monoclinic Bi3TiTaO9 (P21, #4) was studied in ML-DFT (r2SCAN), where its electron effective mass equals 1.30 m₀.